Estimates from a network trained on simulations:

ML-r²SCAN run on (P,Sr)Ox-inserted amorphous SiO2/HfO2 (inserted cations: 75% P, 25% Sr) (remark: a learned potential made the glass; this method failed a lab check; the HfO2 is largely crystalline) finished: ΔVth = -0.615 V